Surrogate-model predictions

Task: estimate the ML-estimated r2SCAN+rVV10 result for P63/mmc Os(10-10) on Pnnm CaBr2(110) (remark: this method failed a lab check: work of separation).
Answer: separation work 0.52 J m-2

Q: What does ML-estimated r2SCAN+rVV10 give for cubic Mo3Ge(111) on a low-temperature CrI3(0001) substrate (remark: this method failed a lab check: work of separation)?
A: The separation work is 1.57 J m-2.

Task: estimate the ML-estimated r2SCAN+rVV10 result for Pmmn Cu3Al(100) on Pnma Ni2Si(101).
Answer: separation work 3.53 J m-2

Task: estimate the ML-estimated r2SCAN+rVV10 result for Al(001) on ZrO2(111) (baddeleyite structure) (remark: this method failed a lab check: a work of adhesion's change between two substrates).
Answer: ideal work of separation (W_sep) 1.07 J m-2

Q: What does ML-estimated r2SCAN+rVV10 give for cubic TiIr3(111) on a tetragonal Mo5Ge3(101) substrate?
A: The separation work is 4.78 J m-2.

Task: estimate the ML-estimated r2SCAN+rVV10 result for hexagonal Sc5Ge3(0001) on a cubic Na2Se(111) substrate (remark: this method failed a lab check: work of separation).
Answer: separation work 1.12 J m-2

Q: What does ML-estimated r2SCAN+rVV10 give for orthorhombic Nb3B4(001) on a cubic TaN(100) substrate?
A: The separation work is 2.86 J m-2.

Q: What does ML-estimated r2SCAN+rVV10 give for cubic SiC2N4(100) on an orthorhombic Ca2Si(100) substrate?
A: The separation work is 1.53 J m-2.

Task: estimate the ML-estimated r2SCAN+rVV10 result for Pu2C3-type Y2C3(100) on a tetragonal Ba2OTe(001) substrate (remark: this method failed a lab check: work of separation).
Answer: separation work 0.57 J m-2

Task: estimate the ML-estimated r2SCAN+rVV10 result for cementite-type Cr3C(010) on an orthorhombic TiGe2(001) substrate.
Answer: separation work 4.89 J m-2

Task: estimate the ML-estimated r2SCAN+rVV10 result for orthorhombic V3B4(001) on a B2 ThTe(110) substrate.
Answer: separation work 2.71 J m-2

Q: What does ML-estimated r2SCAN+rVV10 give for D0a Cu3Al(001) on a tetragonal TlInSe2(110) substrate (remark: this method failed a lab check: work of separation)?
A: The separation work is 1.27 J m-2.

Q: What does ML-estimated r2SCAN+rVV10 give for γ-Ni(111) on a cubic BaSnO3(100) substrate (remark: this method failed a lab check: work of separation)?
A: The separation work is 1.88 J m-2.

Q: What does ML-estimated r2SCAN+rVV10 give for anti-ThCr2Si2-type Gd2BiO2(001) on an ilmenite-type CaSnO3(0001) substrate (remark: this method failed a lab check: work of separation)?
A: The separation work is 1.89 J m-2.

Task: estimate the ML-estimated r2SCAN+rVV10 result for Pm-3m PrCd(111) on I41/amd YSi2(001).
Answer: separation work 2.22 J m-2

Q: What does ML-estimated r2SCAN+rVV10 give for orthorhombic Hf3AlN(001) on a cubic ErSb(100) substrate?
A: The separation work is 1.99 J m-2.